# Values estimated by a neural network (not first-principles results)

When melt-quenched amorphous Zr-La-Hf-O (cation ratio Zr:La:Hf = 45:37:18) is calculated with ML-r²SCAN (remark: a learned potential made the glass), the static dielectric constant is 23.8.
We ran ML-r2SCAN+rVV10 on monoclinic Mn2Te3 (space group No. 12) (remark: without LO-TO splitting) and found that its top optical phonon is 203 cm-1.
When a Te-on-Zn antisite in tetragonal Zn2TeO (space group No. 122) is calculated with ML-DD-RSH-CAM (remark: further charges may be stable), the transition level above valence band (+1/0) is 0.95 eV.
We ran ML-r2SCAN+rVV10 on Rh (001) bonded to NaTaO3 (001) (remark: this method failed a lab check) and found that its work of separation is 1.44 J/m².
We ran ML-r²SCAN on orthorhombic CoPdPt4 (space group No. 71) and found that its estimated band gap is 0.00 eV.
When amorphous In45Ge34Sn21 oxide is calculated with ML-r²SCAN (remark: a learned potential made the glass), the static dielectric constant is 13.2.
When LaScO3/NaTaO3 on BaTiO3(001) is calculated with an ML model of a dielectric-dependent hybrid + spin-orbit coupling (remark: this method failed a lab check), the electron barrier from the first layer into the second is -2.22 eV.
We ran ML-r²SCAN on the (0 1 0) face of monoclinic Ba4Sr6Zn10Te5Se5O10 (space group No. 4) (from the bulk band edges) and found that its ionization energy is 4.67 eV.